crystal; method; remark; result
Ta₂AlC/Ge(111) interface; ML-r2SCAN with HSE06 band edges; this method failed a lab check; n-type SBH 0.48 eV
Ti(0001)–h-BN monolayer interface; ML-r2SCAN+rVV10; -; work of separation without relaxation 1.81 J/m^2
Rh impurity in Cu at T = 500 K; ML-r²SCAN; -; intergranular segregation free energy -0.13 eV
film of amorphous Nb₀.₉Hf₀.₁O₂.₄₅ on Ga₂AsSb; ML-r2SCAN with hybrid band edges; "a learned potential made the glass; this method failed a lab check"; conduction-edge offset (Nb₀.₉Hf₀.₁O₂.₄₅ relative to Ga₂AsSb) 1.01 eV